Estimates, from a fitted model

# ML-estimated E_g [eV]; ML-estimated heat of formation [eV atom⁻¹]
B0.03Ga0.97Sb: 0.67 -0.19
CsCa0.08AsMn0.92: 1.01 -0.61
SbTeRh0.9Co0.1: 0.39 -0.52
Li4O3: 4.30 -1.79
Rb2NaLaI6: 3.79 -1.68
MnSiGa4GeSe7: 1.95 -0.68
RbErZnSe3: 2.54 -1.60
Cu2O0.85S0.15: 2.26 -0.56